Surrogate-model predictions

monoclinic HfO2 [P21/c], single W atom replacing Hf next to Si occupying one O site; ML-estimated HSE06; energy lowering upon pairing, Si_O(-1) + W_Hf(+1) → Si_O–W_Hf(0) 2.4 eV